Machine-learning estimates, not calculations

ML-r2SCAN+rVV10 predicts that the YH2(111) [Fm-3m]/CuSe2(010) [Pnnm] interface has a work of interfacial separation of 2.47 J/m2. ML-r2SCAN+rVV10 predicts that the Ca(111)/ZrC(001) interface (remark: this method has passed no lab check, and failed one on pairs that react) has a work of separation (WoS) of 1.69 J/m2. ML-r2SCAN+rVV10 predicts that the WTe2(001) [Pmn21]/Co2B(211) [I4/mcm] interface has a work of interfacial separation of 1.26 J/m2. ML-r2SCAN+rVV10 predicts that the Cu6Sn5(110) [C2/c]/Zr(10-11) [P63/mmc] interface has a work of interfacial separation of 3.13 J/m2. ML-r2SCAN+rVV10 gives the MoSi2(110) [I4/mmm]/TlInS2(0001) [P63/mmc] interface (remark: this method failed a lab check: work of separation) a work of interfacial separation of 0.86 J/m2. ML-r2SCAN+rVV10 predicts that the Hf3Ge2(100) [P4/mbm]/Co(110) [Fm-3m] interface has a work of interfacial separation of 4.09 J/m2. ML-r2SCAN+rVV10 gives the CuAu(101)/polar orthorhombic hafnia-structured ZrO2(110) interface (remark: this method failed a lab check: a work of adhesion's change between two substrates) a work of separation (WoS) of 1.21 J/m2. ML-r2SCAN+rVV10 gives the YIr2(111) [Fd-3m]/GaF3(0001) [R-3c] interface (remark: this method failed a lab check: work of separation) a work of interfacial separation of 3.02 J/m2. ML-r2SCAN+rVV10 gives the NaBr(100) [Fm-3m]/ZnTe(100) [F-43m] interface a work of interfacial separation of 0.38 J/m2. ML-r2SCAN+rVV10 gives the Nb3B4(001) [Immm]/RuB2(100) [Pmmn] interface a work of interfacial separation of 4.47 J/m2. ML-r2SCAN+rVV10 predicts that the Ru2B3(10-11) [P63/mmc]/Nb(110) [Im-3m] interface has a work of interfacial separation of 5.46 J/m2. ML-r2SCAN+rVV10 gives Fdd2 Sr3As4(110) on F-43m InAs(100) a work of interfacial separation of 1.28 J/m2. ML-r2SCAN+rVV10 predicts that the LaCu2(10-11) [P6/mmm]/MnPt(110) [P4/mmm] interface has a work of interfacial separation of 2.91 J/m2. ML-r2SCAN+rVV10 predicts that the Zn(0001)/Pd2Si(10−11) interface (remark: this method has passed no lab check, and failed one on pairs that react) has a work of separation (WoS) of 2.13 J/m2. ML-r2SCAN+rVV10 predicts that the NbRh3(100) [Pm-3m]/K2O(111) [Fm-3m] interface (remark: this method failed a lab check: work of separation) has a work of interfacial separation of 0.68 J/m2. ML-r2SCAN+rVV10 gives P21/m Nb2Se3(10-1) on P4/mbm Mo3B2(201) a work of interfacial separation of 1.51 J/m2. ML-r2SCAN+rVV10 predicts that Pm-3n Nb3Pt(111) on Fm-3m MgO(100) (remark: this method failed a lab check: work of separation) has a work of interfacial separation of 1.21 J/m2. ML-r2SCAN+rVV10 predicts that the ScB2(0001) [P6/mmm]/Pt2B(0001) [P63/mmc] interface has a work of interfacial separation of 4.97 J/m2. ML-r2SCAN+rVV10 predicts that the HfC(100) [Fm-3m]/AlN(11-20) [P63mc] interface (remark: this method failed a lab check: work of separation) has a work of interfacial separation of 1.31 J/m2. ML-r2SCAN+rVV10 predicts that P-3m1 Rb2PtC2(10-10) on I41/amd HfSiO4(101) has a work of interfacial separation of 0.74 J/m2. ML-r2SCAN+rVV10 gives the RhSi(111) [P213]/Zr(0001) [P63/mmc] interface a work of interfacial separation of 4.73 J/m2. ML-r2SCAN+rVV10 gives F-43m SiGe(110) on P63mc ZnO(11-20) a work of interfacial separation of 1.97 J/m2. ML-r2SCAN+rVV10 predicts that the SmRh(110) [Pm-3m]/Mo2GaC(10-12) [P63/mmc] interface has a work of interfacial separation of 3.14 J/m2. ML-r2SCAN+rVV10 gives P4/nmm Ta2Se(001) on P21/c ZrO2(11-1) (remark: this method failed a lab check: work of separation) a work of interfacial separation of 0.43 J/m2.